ML estimates

[ML-HSE06 + SOC] zinc selenide/Al0.125Ga0.875As0.8125Sb0.1875 heterostructure on a (110) Ge substrate (remark: this method failed a lab check): electron barrier from ZnSe into Al0.125Ga0.875As0.8125Sb0.1875 = 0.1 eV
[ML-HSE06 + SOC] In0.625Al0.375As0.9375P0.0625/Al0.6875In0.3125As heterostructure on a (110) GaAs0.875Sb0.125 substrate (remark: this method failed a lab check): electron barrier from In0.625Al0.375As0.9375P0.0625 into In0.3125Al0.6875As = 0.3 eV
[ML-HSE06 + SOC] Zn0.875Mg0.125S0.4375Se0.5625/Ge on Ge(110) (remark: this method failed a lab check): electron barrier from Zn0.875Mg0.125S0.4375Se0.5625 into Ge = 0.0 eV
[ML-HSE06 + SOC] Ga0.25Al0.75N/In0.125Ga0.875As0.875P0.125 on GaAs0.625Sb0.375(110) (remark: this method failed a lab check): electron barrier from Ga0.25Al0.75N into In0.125Ga0.875As0.875P0.125 = -0.8 eV
[ML-HSE06 + SOC] In0.5Ga0.5As/AlAs0.5P0.5 on GaAs(001) (remark: this method failed a lab check): electron barrier from In0.5Ga0.5As into AlAs0.5P0.5 = 0.2 eV
[ML-HSE06 + SOC] In0.0625Al0.875Ga0.0625As/In0.3125Ga0.6875As0.9375P0.0625 on InP(001) (remark: this method failed a lab check): electron barrier from In0.0625Al0.875Ga0.0625As into In0.3125Ga0.6875As0.9375P0.0625 = -0.6 eV
[ML-HSE06 + SOC] Ga0.625In0.375As/AlSb0.75As0.25 heterostructure on a (001) GaSb substrate (remark: this method failed a lab check): electron barrier from In0.375Ga0.625As into AlAs0.25Sb0.75 = 1.2 eV
[ML-HSE06 + SOC] Ga0.125Al0.875As/Ga0.1875Al0.8125As heterostructure on a (001) GaAs substrate (remark: this method failed a lab check): electron barrier from Al0.875Ga0.125As into Al0.8125Ga0.1875As = 0.0 eV
[ML-HSE06 + SOC] GaSb0.5As0.5/Cd0.8125Hg0.1875Se heterostructure on a (001) InAs substrate (remark: this method failed a lab check): electron barrier from GaAs0.5Sb0.5 into Hg0.1875Cd0.8125Se = -0.4 eV
[ML-HSE06 + SOC] Mg0.8125Hg0.1875Se/In0.1875Al0.8125As0.6875Sb0.3125 heterostructure on a (001) AlAs0.25Sb0.75 substrate (remark: this method failed a lab check): electron barrier from Hg0.1875Mg0.8125Se into In0.1875Al0.8125As0.6875Sb0.3125 = 0.5 eV
[ML-HSE06 + SOC] cadmium telluride/GaSb0.6875P0.3125 heterostructure on a (001) Cd0.4375Mg0.5625Te substrate (remark: this method failed a lab check): electron barrier from CdTe into GaP0.3125Sb0.6875 = -0.6 eV
[ML-HSE06 + SOC] In0.3125Ga0.6875As0.6875P0.3125/Ga0.5In0.5P heterostructure on a (001) InP substrate (remark: this method failed a lab check): electron barrier from In0.3125Ga0.6875As0.6875P0.3125 into In0.5Ga0.5P = 0.3 eV
[ML-HSE06 + SOC] Al0.6875Ga0.3125P0.625Sb0.375/Al0.9375Ga0.0625P0.625Sb0.375 on In0.375Al0.625As(001) (remark: this method failed a lab check): electron barrier from Al0.6875Ga0.3125P0.625Sb0.375 into Al0.9375Ga0.0625P0.625Sb0.375 = -0.1 eV
[ML-HSE06 + SOC] AlAs0.5625P0.25Sb0.1875/Si0.875Ge0.125 on Ge(110) (remark: this method failed a lab check): electron barrier from AlAs0.5625P0.25Sb0.1875 into Si0.875Ge0.125 = -0.2 eV
[ML-HSE06 + SOC] Al0.0625Ga0.9375As0.4375P0.5625/CdSe0.8125Te0.1875 on GaAs(001) (remark: this method failed a lab check): electron barrier from Al0.0625Ga0.9375As0.4375P0.5625 into CdSe0.8125Te0.1875 = -0.8 eV
[ML-HSE06 + SOC] zinc telluride/Hg0.4375Cd0.125Mg0.4375Se heterostructure on a (001) GaSb substrate (remark: this method failed a lab check): electron barrier from ZnTe into Hg0.4375Cd0.125Mg0.4375Se = -1.4 eV
[ML-HSE06 + SOC] In0.75Ga0.25As/In0.0625Al0.9375As0.625Sb0.375 on AlAs0.625Sb0.375(001) (remark: this method failed a lab check): electron barrier from In0.75Ga0.25As into In0.0625Al0.9375As0.625Sb0.375 = 1.0 eV
[ML-HSE06 + SOC] Al0.9375In0.0625N/In0.0625Al0.375Ga0.5625N heterostructure on a (0001) GaN substrate (remark: this method failed a lab check): electron barrier from In0.0625Al0.9375N into In0.0625Al0.375Ga0.5625N = -0.8 eV
[ML-HSE06 + SOC] indium arsenide/Zn0.8125Mg0.1875S0.5Se0.5 heterostructure on a (001) GaAs substrate (remark: this method failed a lab check): electron barrier from InAs into Zn0.8125Mg0.1875S0.5Se0.5 = 0.9 eV
[ML-HSE06 + SOC] Ga0.75Al0.25As/aluminum phosphide heterostructure on a (110) GaAs0.875P0.125 substrate (remark: this method failed a lab check): electron barrier from Al0.25Ga0.75As into AlP = -0.4 eV
[ML-HSE06 + SOC] Si0.0625Ge0.84375Sn0.09375/Pb0.125Si0.875 heterostructure on a (001) Si substrate (remark: this method failed a lab check): electron barrier from Si0.0625Ge0.84375Sn0.09375 into Si0.875Pb0.125 = -0.3 eV
[ML-HSE06 + SOC] Ge0.875Si0.125/Ga0.625In0.375As heterostructure on a (110) Ge substrate (remark: this method failed a lab check): electron barrier from Si0.125Ge0.875 into In0.375Ga0.625As = -0.2 eV
[ML-HSE06 + SOC] In0.3125Ga0.6875As0.4375P0.5625/Ga0.125Al0.875As heterostructure on a (001) AlAs0.875Sb0.125 substrate (remark: this method failed a lab check): electron barrier from In0.3125Ga0.6875As0.4375P0.5625 into Al0.875Ga0.125As = 0.2 eV
[ML-HSE06 + SOC] In0.0625Al0.875Ga0.0625As/Sn0.09375Si0.90625 heterostructure on a (110) In0.125Al0.875As substrate (remark: this method failed a lab check): electron barrier from In0.0625Al0.875Ga0.0625As into Si0.90625Sn0.09375 = -0.5 eV
[ML-HSE06 + SOC] In0.25Ga0.75As0.25Sb0.75/Ga0.6875In0.3125Sb heterostructure on a (001) GaSb substrate (remark: this method failed a lab check): electron barrier from In0.25Ga0.75As0.25Sb0.75 into In0.3125Ga0.6875Sb = 0.2 eV
[ML-HSE06 + SOC] In0.75Ga0.25As0.6875P0.3125/InAs0.375P0.625 on In0.5Al0.5As(001) (remark: this method failed a lab check): electron barrier from In0.75Ga0.25As0.6875P0.3125 into InAs0.375P0.625 = 0.1 eV
[ML-HSE06 + SOC] Al0.125In0.875P/Zn0.4375Hg0.5625Se heterostructure on a (001) GaAs substrate (remark: this method failed a lab check): electron barrier from In0.875Al0.125P into Hg0.5625Zn0.4375Se = -1.0 eV
[ML-HSE06 + SOC] Zn0.8125Hg0.1875S/In0.375Al0.625As0.375P0.625 heterostructure on a (001) GaAs substrate (remark: this method failed a lab check): electron barrier from Hg0.1875Zn0.8125S into In0.375Al0.625As0.375P0.625 = 0.4 eV
[ML-HSE06 + SOC] Al0.0625In0.9375P/AlSb0.5625P0.4375 heterostructure on a (001) Al0.8125Ga0.1875Sb substrate (remark: this method failed a lab check): electron barrier from In0.9375Al0.0625P into AlP0.4375Sb0.5625 = 0.4 eV
[ML-HSE06 + SOC] germanium/GaSb0.0625As0.9375 heterostructure on a (001) Si0.75Ge0.25 substrate (remark: this method failed a lab check): electron barrier from Ge into GaAs0.9375Sb0.0625 = -0.1 eV
[ML-HSE06 + SOC] Zn0.375Cd0.625S0.0625Se0.9375/Hg0.1875Cd0.8125S0.8125Te0.1875 heterostructure on a (110) GaAs0.8125Sb0.1875 substrate (remark: this method failed a lab check): electron barrier from Zn0.375Cd0.625S0.0625Se0.9375 into Hg0.1875Cd0.8125S0.8125Te0.1875 = -0.3 eV
[ML-HSE06 + SOC] MgS0.3125Te0.6875/InAs0.3125Sb0.6875 on InP0.5625Sb0.4375(001) (remark: this method failed a lab check): electron barrier from MgS0.3125Te0.6875 into InAs0.3125Sb0.6875 = -1.2 eV